crystal & space group & case & theory & remark & result \\
\hline
Pb6O4(BiO3)(NO3) & Pmmn & (001) surface, from the bulk band edges & ML-r2SCAN+rVV10 & - & ionization potential 5.49 eV \\
CuSi/a-ZrO2 interface, with 7 interfacial O atoms per nm² & - & - & ML-r²SCAN & a learned potential made the glass & rigid work of separation 3.32 J m⁻² \\
interface between a-Zr0.8Sc0.2O1.38N0.35 and gallium nitride & - & - & ML-r2SCAN with hybrid band edges & a learned potential made the glass; this method failed a lab check & electron barrier height 0.90 eV \\
beta-Hf & - & Sn in dilute solid solution & ML-r²SCAN & - & solution energy relative to the elemental solute -0.94 eV \\
hafnium nitride (100)/yttrium iodide (0001) & - & - & ML-r2SCAN+rVV10 & this method failed a lab check & interface separation energy 0.65 J m⁻² \\
sodium chloride (110)/neodymium niobate (010) interface & - & - & ML-r2SCAN+rVV10 with HSE06 band edges & 4f levels left out & VBO (film − the substrate) -0.11 eV \\
C14H12AuPO2 & P-1 & - & ML-r2SCAN+rVV10 & - & m_h 6.7 m_0 \\
AgAuS4 & #13 & paired Au-on-Ag and Ag-on-Au antisites, charge: 0 & ML-r2SCAN+rVV10 & - & antisite pair formation energy (nearby sites) 0.62 eV \\
Pt3Sn (111)/β-silicon nitride-type silicon nitride (10−10) stack & - & - & ML-r2SCAN+rVV10 with HSE06 band edges & - & Φ_Bn 4.08 eV \\
crystalline rhenium monocarbide/a-HfO2 interface, with 4.5 interfacial O atoms per nm² & - & - & ML-r²SCAN & a learned potential made the glass & rigid work of separation 2.93 J m⁻² \\
monolayer platinum diselenide/vanadium disulfide & - & - & ML-r2SCAN+rVV10 & - & unrelaxed W_sep 0.31 J m⁻² \\
Ti3Mn2RuCr3 & #62 & - & ML-r²SCAN & - & ω_p 2.36 eV \\
glassy Ge0.17Sb0.06Te0.62Se0.15 & - & - & an ML model of a learned potential & - & mass density 5.27 g cm⁻³ \\
K2RbBiTe3 & #198 & - & ML-r2SCAN+rVV10 & - & elastic shear modulus 6.5 GPa \\
La2ZnO4 & #62 & - & ML-r²SCAN & without LO-TO splitting & highest optical phonon frequency at Γ 659 cm^-1 \\
amorphous Sc49Al46Y5 oxynitride with 27% N & - & - & ML-r²SCAN & a learned potential made the glass & predicted E_g (with band tails) 3.06 eV \\
a-SiO2/a-HfO2 interface with Mo–Sc oxide interlayer (cation ratio 75:25) & - & - & ML-r²SCAN & a learned potential made the glass; this method failed a lab check; the HfO2 is largely crystalline & V_th shift -0.197 V \\
Rh2HfIn & Fm-3m & - & ML-r²SCAN & - & B_0 189 GPa \\
ScSn2 on Si(110) & - & - & ML-r2SCAN with HSE06 band edges & this method failed a lab check & Φ_Bn 0.41 eV \\
In0.5Ga0.5P/In0.5Al0.1875Ga0.3125P on Si0.125Ge0.875(001) & - & - & ML-HSE06+SOC & this method failed a lab check & VBO (first layer − the second layer) 0.10 eV \\
LaS on SiGe(001) & - & - & ML-r2SCAN with HSE06 band edges & this method failed a lab check & Φ_Bn 0.76 eV \\
S16H12N2O5Ni & #15 & (10-1) slab, from the bulk band edges & ML-HSE & - & ionization potential 6.25 eV \\
Ga3Cd3O & Fd-3m & (100) surface & ML-r2SCAN+rVV10 & - & surface energy γ 0.62 J m⁻² \\
tellurium trioxide (01-12)/BiCuS2 (001) interface & - & - & ML-r2SCAN+rVV10 with HSE06 band edges & - & VBO (film − the substrate) -2.30 eV \\
InxGa1−xN (x = 0.0625)/AlxGa1−xN (x = 0.9375) interface on a (0001) AlN substrate & - & - & ML-HSE06+SOC & this method failed a lab check & CBO (second layer − the first layer) 1.50 eV \\
amorphous Lu0.8Ta0.2O1.7 on GaN & - & - & ML-r2SCAN with hybrid band edges & a learned potential made the glass; this method failed a lab check & electron barrier height 1.62 eV \\
TlScGeSe3 & P21/m & (10-1) surface & ML-r2SCAN+rVV10 & - & surface energy γ 0.35 J m⁻² \\
CsSr4YAs4 & P21/m & Cs on Sr's site & ML-DD-RSH-CAM & further charges may be stable & (0/+) donor level above the valence band 0.32 eV \\
W3Ge & #65 & - & ML-r²SCAN & - & ΔH_f 0.14 eV/atom \\
glassy Ge0.16As0.12Sb0.06Te0.66 & - & - & ML-r2SCAN+D3 & a learned potential made the glass & formation energy 0.07 eV/atom \\
KScO2 & #166 & N_{O} & ML-r2SCAN with HSE06 band edges & further charges may be stable & (-/0) acceptor level above the valence band 2.23 eV \\
Ga3RuAu8 & P4/mmm & (001) surface & ML-LDA & - & surface energy γ 1.12 J m⁻² \\